According to ML-r2SCAN meta-GGA, ZrNi9Zn2 (P4/mmm) has an estimated electronic band gap of 0.00 eV.
According to ML-r²SCAN+rVV10, a Ba₃As₂O₈ (0001)/magnesium sulfide (100) stack (remark: this method failed a lab check) has a work of interfacial separation of 0.37 J m-2.
According to ML-r2SCAN meta-GGA, HfSrSb (I4/mmm) has a bulk modulus B of 53 GPa.
According to ML-r²SCAN+rVV10, C7H9FO3 (P212121) has a ΔHf of -0.47 eV atom⁻¹.